# Values estimated by a neural network for real and hypothetical materials (not calculations)

With ML-r²SCAN+rVV10 with HSE06 band edges, we obtain for Sb₂Te₃ monolayer on a Co(0001) electrode (remark: this method failed a lab check) an electron barrier of -0.35 eV. Calculations on phosphorene monolayer on a TiN(100) electrode with ML-r²SCAN+rVV10 with HSE06 band edges (remark: this method failed a lab check) yield an electron barrier of 0.11 eV. Calculations on monolayer MoSe2 on W(110) with ML-r²SCAN+rVV10 with HSE06 band edges (remark: this method failed a lab check) yield an electron barrier of 0.80 eV. Calculations on arsenene monolayer on an AuAl₂(111) electrode with ML-r²SCAN+rVV10 with HSE06 band edges (remark: this method failed a lab check) yield an electron barrier of 0.64 eV. With ML-r²SCAN+rVV10 with HSE06 band edges, we obtain for MoSe₂ monolayer on a RuO₂(110) electrode (remark: this method failed a lab check) an electron barrier of 1.40 eV. Calculations on α-In₂Se₃ monolayer (octahedral In down) on a NiTe₂ electrode with ML-r²SCAN+rVV10 with HSE06 band edges (remark: this method failed a lab check) yield an electron barrier of -0.33 eV. With ML-r²SCAN+rVV10 with HSE06 band edges, we obtain for SnS monolayer on a VS₂ electrode (remark: this method failed a lab check) an electron barrier of 1.83 eV. With ML-r²SCAN+rVV10 with HSE06 band edges, we obtain for α-In₂Se₃ monolayer (tetrahedral In down) on a TiS₂ electrode (remark: this method failed a lab check) an electron barrier of 1.35 eV. With ML-r²SCAN+rVV10 with HSE06 band edges, we obtain for SnS monolayer on a WSi₂(110) electrode (remark: this method failed a lab check) an electron barrier of 0.79 eV. With ML-r²SCAN+rVV10 with HSE06 band edges, we obtain for phosphorene monolayer on a NbN(100) electrode (remark: this method failed a lab check) an electron barrier of 0.16 eV. Calculations on GeSe monolayer on a CuZn(110) electrode with ML-r²SCAN+rVV10 with HSE06 band edges (remark: this method failed a lab check) yield an electron barrier of 0.97 eV. Calculations on monolayer SnSe2 on V(100) with ML-r²SCAN+rVV10 with HSE06 band edges (remark: this method failed a lab check) yield an electron barrier of 0.34 eV. Calculations on WSi₂N₄ monolayer on a Td-MoTe₂ electrode with ML-r²SCAN+rVV10 with HSE06 band edges (remark: this method failed a lab check) yield an electron barrier of 1.68 eV. With ML-r²SCAN+rVV10 with HSE06 band edges, we obtain for antimonene monolayer on a Tl(10-10) electrode (remark: this method failed a lab check) an electron barrier of 0.58 eV. Calculations on monolayer PdSe2 on Pt(100) with ML-r²SCAN+rVV10 with HSE06 band edges (remark: this method failed a lab check) yield an electron barrier of 0.96 eV. Calculations on monolayer phosphorene on Co(0001) with ML-r²SCAN+rVV10 with HSE06 band edges (remark: this method failed a lab check) yield an electron barrier of 0.57 eV.